Estimates for ideal, clean interfaces

| Compound | Functional | Remark | Result |
|---|---|---|---|
| Pd(111) (Fm-3m) on top of Li<sub>3</sub>N(11-20) (P6/mmm) | ML-r2SCAN+rVV10 | this method failed a lab check: work of separation | interface separation energy 2.51 J/m^2 |
| Im-3m Mo(110) on Pnma Ca2Sn(001) | ML-r2SCAN+rVV10 | this method failed a lab check: work of separation | interface separation energy 2.19 J/m^2 |
| Cmcm TiSi2(001) on I4/mcm Ta2Ni(110) | ML-r2SCAN+rVV10 | - | interface separation energy 4.33 J/m^2 |
| I4/m Nb5Se4(110) on Im-3m W(110) | ML-r2SCAN+rVV10 | - | interface separation energy 2.51 J/m^2 |
| BaPd(010) (Cmcm) on top of NbO(100) (Pm-3m) | ML-r2SCAN+rVV10 | - | interface separation energy 1.07 J/m^2 |
| Al(111) on PdSi(111) | ML-r2SCAN+rVV10 | this method has passed no lab check, and failed one on pairs that react | work of interfacial separation per unit area 2.29 J/m^2 |
| PdGa(110) (P2<sub>1</sub>3) on top of NaLuS<sub>2</sub>(0001) (R-3m) | ML-r2SCAN+rVV10 | this method failed a lab check: work of separation | interface separation energy 0.87 J/m^2 |
| P4/mmm TiAl(101) on I4/mmm Ba2ZrS4(001) | ML-r2SCAN+rVV10 | this method failed a lab check: work of separation | interface separation energy 1.48 J/m^2 |